1. chalcopyrite CuInTe2 (001)/anosovite-type Ta3N5 (001) stack: ML-r2SCAN+rVV10 with HSE06 band edges valence offset (film less substrate) 0.95 eV
2. orthorhombic RuGa2 (001)/orthorhombic RuGa2 (111) stack: ML-r2SCAN+rVV10 with HSE06 band edges valence offset (film less substrate) -0.04 eV
3. trigonal GaPO4 (0001)/cubic Si (110) stack: ML-r2SCAN+rVV10 with HSE06 band edges valence offset (film less substrate) -4.04 eV
4. orthorhombic CaCl2 (100)/t-ZrO2 (001) stack: ML-r2SCAN+rVV10 with HSE06 band edges valence offset (film less substrate) 0.72 eV
5. tetragonal CuGaTe2 (110)/cubic ZnGa2O4 (100) stack: ML-r2SCAN+rVV10 with HSE06 band edges valence offset (film less substrate) 3.59 eV
6. cubic ZnS (110)/orthorhombic Bi2TeO6 (010) stack: ML-r2SCAN+rVV10 with HSE06 band edges valence offset (film less substrate) 1.21 eV
7. zinc-blende BN (100)/cubic Si (100) stack: ML-r2SCAN+rVV10 with HSE06 band edges valence offset (film less substrate) -2.58 eV
8. Fm-3m Li2S(111) on R-3c PrInO3(01-12): ML-r2SCAN+rVV10 with HSE06 band edges (remark: 4f levels left out) valence offset (film less substrate) 0.56 eV
9. Fd-3m ZnFe2O4(110) on I-42d CuInSe2(110): ML-r2SCAN+rVV10 with HSE06 band edges valence offset (film less substrate) -1.48 eV
10. cubic SrS (100)/cubic Mg3NF3 (100) stack, coincidence cell 2: ML-r2SCAN+rVV10 with HSE06 band edges valence offset (film less substrate) 0.61 eV
11. F-43m ZnS(100) on P2/c ScTaO4(11-1): ML-r2SCAN+rVV10 with HSE06 band edges valence offset (film less substrate) 2.56 eV
12. monoclinic LuNbO4 (010)/cubic BaTe (100) stack: ML-r2SCAN+rVV10 with HSE06 band edges valence offset (film less substrate) -3.54 eV
13. cubic C (110)/monoclinic As2Te3 (100) stack: ML-r2SCAN+rVV10 with HSE06 band edges valence offset (film less substrate) -1.25 eV
14. monoclinic InGa3N4 (010) [wurtzite (11-20)]/monoclinic As2Se3 (010) stack: ML-r2SCAN+rVV10 with HSE06 band edges valence offset (film less substrate) -0.50 eV
15. normal spinel MgIn2S4 (100)/columbite-type MgNb2O6 (010) stack: ML-r2SCAN+rVV10 with HSE06 band edges valence offset (film less substrate) 1.82 eV
16. P-4m2 InGaAs2(001) [zincblende (100)] on R3c BiAlO3(11-20): ML-r2SCAN+rVV10 with HSE06 band edges valence offset (film less substrate) 2.80 eV
17. tetragonal AgAlS2 (110)/tetragonal WO3 (001) stack: ML-r2SCAN+rVV10 with HSE06 band edges valence offset (film less substrate) 1.71 eV
18. P63/mmc BN(0001) on P3121 GaAsO4(0001): ML-r2SCAN+rVV10 with HSE06 band edges valence offset (film less substrate) 2.46 eV
19. P-3m1 Ge2Sb2Te5(0001) on P3221 SiO2(01-11): ML-r2SCAN+rVV10 with HSE06 band edges valence offset (film less substrate) 4.27 eV
20. Pm-3m BaSnO3(110) on R-3m Ba2NF(10-14): ML-r2SCAN+rVV10 with HSE06 band edges valence offset (film less substrate) -2.58 eV
21. InSe (0001) [P-6m2]/orthorhombic Sn2S3 (001) stack: ML-r2SCAN+rVV10 with HSE06 band edges valence offset (film less substrate) -0.14 eV
22. R3m MoS2(0001) on I-42d CuGaS2(110): ML-r2SCAN+rVV10 with HSE06 band edges valence offset (film less substrate) 0.31 eV
23. orthorhombic inverse perovskite Sr3SiO (100)/hexagonal K3Sb (10-10) stack: ML-r2SCAN+rVV10 with HSE06 band edges valence offset (film less substrate) 0.96 eV
24. orthorhombic Ca2SnO4 (101)/monoclinic As2Te3 (001) stack, coincidence cell 2: ML-r2SCAN+rVV10 with HSE06 band edges valence offset (film less substrate) -2.56 eV